# Properties predicted by machine learning for materials that may not exist (not first-principles results)

[ML-r2SCAN+U] Y₈P₃OS₄ (R3̄m): estimated electronic band gap = 0.0 eV
[ML-r²SCAN] Zr2Pt4Zn3 (C2/m): estimated electronic band gap = 0.0 eV
[ML-r²SCAN] ordered K₀.₈₇₅Rb₀.₁₂₅F₅ (P6₃/mmc): estimated electronic band gap = 1.4 eV
[ML-r²SCAN] Sr₂YGa₆Co₈Ge₇ (P4/mmm): estimated electronic band gap = 0.0 eV
[ML-r2SCANh] Y₁₅Ga₁₆SbO₄₈ (R3): estimated electronic band gap = 3.7 eV
[ML-r²SCAN] KSnS₂ (P6₃/mmc): estimated electronic band gap = 0.0 eV
[ML-r²SCAN] Nb₃ON₃ (I4̄3m): estimated electronic band gap = 0.0 eV
[ML-r²SCAN] Bi₃RhGe₃ (C2/m): estimated electronic band gap = 0.0 eV
[ML-r²SCAN] NbZr₂Cu₃ (Immm): estimated electronic band gap = 0.0 eV
[ML-r²SCAN] Cu₂InGeI₃ (Pmm2): estimated electronic band gap = 0.4 eV
[ML-r2SCAN+U] RbBaPbF₅ (C2): estimated electronic band gap = 4.8 eV
[ML-r2SCAN+U] Zn₂CrSbO₆ (P2₁/m): estimated electronic band gap = 1.8 eV
[ML-r2SCAN+rVV10] Cd₁₂Te₆As₃PtPbI₉ (C2/m): estimated electronic band gap = 0.8 eV
[ML-r²SCAN] Nb₃WAu₄ (P4/mmm): estimated electronic band gap = 0.0 eV
[ML-r²SCAN] GeNbN3 (C2/m): estimated electronic band gap = 1.1 eV
[ML-r²SCAN] BaLaZnRuF8 (Pmma): estimated electronic band gap = 0.8 eV